Approximate values from a learned model for materials that may not exist:

We ran ML-r²SCAN with HSE06 band edges on the AlGaN2(10-10)/Mo3Ge interface (remark: this method failed a lab check) and found that its electron injection barrier is 1.79 eV. When amorphous Sb38Ga10Si43Te9 is calculated with ML-r²SCAN+D3 (remark: a learned potential made the glass), the formation energy is -0.05 eV/atom.